Estimated by a model fitted to DFT

ML-HSE06 run on sapphire (Al₂O₃), Zn–I complex (ZnAl–IO) finished: E_bind (I_O• + Zn_Al′ → (I_O–Zn_Al)×, energy cost of separating the pair) = 1.03 eV
ML-estimated HSE06 run on GaAs, Zr–In complex (ZrGa–InGa) finished: E_bind (neutral pair from neutral constituents, energy cost of separating the pair) = 0 eV
ML-HSE06 run on β-Ga2O3 (C2/m), Ti on Ga's site next to interstitial Ga finished: E_bind (Ti_Ga× + Gaᵢ••• → (Ti_Ga–Gaᵢ)•••, energy cost of separating the pair) = 0.41 eV
ML-estimated HSE06 run on GaN, Mn–Mn complex (MnGa–MnGa) finished: E_bind (neutral pair from neutral constituents, energy cost of separating the pair) = 0.56 eV
surrogate HSE06 run on zinc-blende Si₀.₅Ge₀.₅, complex formed by substitutional vanadium on the Si site and substitutional Na on the Si site, ordered alloy phase finished: E_bind (neutral pair from neutral constituents, energy cost of separating the pair) = 0.58 eV
surrogate HSE06 run on c-In₂O₃, Cl–Ca complex (ClO–CaIn) finished: E_bind (Ca_In′ + Cl_O• → (Ca_In–Cl_O)×, energy cost of separating the pair) = 0.6 eV
estimated HSE06 run on 4H-SiC, Cr–N complex (Crᵢ–N_C) finished: E_bind (N_C• + Crᵢ× → (N_C–Crᵢ)•, energy cost of separating the pair) = 0.51 eV
ML-predicted HSE06 run on zinc-blende ZnS, Li–As complex (LiZn–AsS) finished: E_bind (As_S× + Li_Zn′ → (As_S–Li_Zn)′, energy cost of separating the pair) = 0.21 eV